Estimated by a model fitted to DFT

Formula  Method  Remark  Work of separation W_sep [J m⁻²]
I41md NbP(101) on Imma Ca3GeO(110)  ML-estimated r2SCAN+rVV10  this method failed a lab check: work of separation  2.2
MnPd(110) on a Ta4AlC3(0001) substrate  ML-estimated r2SCAN+rVV10  -  4.09
Pm-3m SrMg(100) on P4/nmm PrOI(001)  ML-estimated r2SCAN+rVV10  this method failed a lab check: work of separation  0.37
La(111) on Al2SiO5(001) (andalusite structure)  ML-estimated r2SCAN+rVV10  this method failed a lab check: a work of adhesion's change between two substrates  1.78